These calculated values have been blurred a little, so none is exact

- monoclinic HfO2, Ta on the Hf sublattice and La occupying one Hf site on neighbouring sites: approximate HSE06 fixed-charge binding energy (q = 0) 0.38 eV